Estimates from a network trained on simulations for possibly hypothetical materials (not first-principles results)

Crystal  Symmetry  Method  Remark  Predicted band gap [eV]
trigonal Fe12Al2TiTa3  #156  ML-HSE06  -  0.0
trigonal Ta2LiGe6As3Se10  #143  ML-HSE06  -  0.8
orthorhombic PtBa35O36  #38  ML-HSE06  -  3.0
monoclinic Ga2SeS  #10  an ML model of an optimally tuned hybrid with spin-orbit coupling  -  2.7
La3Hf2O4N3  Imm2  ML-HSE06  -  2.9
tetragonal GaNiCu2Se4  #121  ML-HSE06  -  0.0
ErP5O14  C2/c  ML-DD-r2SCANH with spin-orbit coupling  4f levels left out  10.1
trigonal SnGeSb2Te2  #156  ML-HSE06  -  0.0
monoclinic Ti3Bi3YO12  #7  ML-DD-RSH-CAM with spin-orbit coupling  -  4.3
FrMgP  P4/nmm  ML-HSE06  -  1.8
Te3SeO8  P-1  ML-DD-r2SCANH with spin-orbit coupling  -  4.6
Ba8Mn23RhS32  Pmmm  ML-PBE0  -  2.5
Sn4LiF7  P1  ML-HSE06  -  3.5
CaCuFeO5  Imm2  ML-HSE06  -  1.1
BiGa31O48  P1  ML-HSE06  -  2.8
rhombohedral Mn8MoSc3  #160  ML-HSE06  -  0.0
Ac2MgSnO6  C2/m  ML-HSE06  -  5.4
tetragonal Hf6Sc2Ba9Se23F2  #139  ML-HSE06  -  1.1
tetragonal NaPuTeMoO8  #82  ML-HSE06  -  2.0
monoclinic CdFr2O2  #14  ML-HSE06  -  2.2
Bi2CdO6  P321  ML-HSE06  -  0.9
monoclinic PdBa6P3  #11  ML-HSE06  -  0.0
orthorhombic B2SeS  #69  ML-DD-r2SCANH with spin-orbit coupling  -  2.8
NaNiBr3  P-1  ML-HSE06  -  3.5
Bi4MnGe5O18  Pm  ML-HSE06  -  2.8
orthorhombic CrAlSe3  #36  ML-HSE06  -  1.5
triclinic H2CN5O  #1  ML-HSE06  -  4.1
tetragonal CuPbOSe  #129  ML-HSE06  -  0.0
orthorhombic ZnLi2F4  #74  ML-HSE06  -  7.3
Ca15RuNO18  C2/m  ML-HSE06  -  2.1
monoclinic Mg4B3H4O6F  #3  ML-GW (G₀W₀@HSE06)  -  8.8
trigonal CeGe7H7CNO8  #147  ML-HSE06  -  2.6